Machine-learning estimates, not calculations

{"compound": "4H-CSi", "system": "complex of Re on the Si site and vanadium on the Si site", "method": "ML-HSE06", "binding energy for EF at the CBM (positive if bound) [eV]": 0}
{"compound": "monoclinic HfO2", "system": "P on O's site next to interstitial O", "method": "estimated HSE06", "energy released by the reaction P_O(+5) + O_i(0) → P_O–O_i(+5) [eV]": 3.9}
{"compound": "wurtzite AlN", "space_group": "P63mc", "system": "Sc_Al substitutional defect next to substitutional Se on the N site", "method": "ML-estimated HSE06", "association energy for Sc_Al(0) + Se_N(+1) → Sc_Al–Se_N(+1) [eV]": 0.05}
{"compound": "diamond cubic Si", "space_group": "Fd-3m", "system": "nearest-neighbour configuration of interstitial Cr and an interstitial Cr atom", "method": "surrogate HSE06", "binding energy of the complex formed via Cr_i(+1) + Cr_i(+1) → Cr_i–Cr_i(+2) [eV]": 0.21}
{"compound": "wurtzite GaN", "space_group": "P63mc", "system": "P_N-Sn_Ga pair", "method": "ML-estimated HSE06", "binding energy (positive if they attract) (Fermi level at the conduction band's bottom) [eV]": -0.06}
{"compound": "alpha-Al2O3", "space_group": "R-3c", "system": "Cl_O-Sn_Al pair", "method": "estimated HSE06", "complex binding energy, Cl_O(-1) + Sn_Al(-1) → Cl_O–Sn_Al(-2) [eV]": 1.06}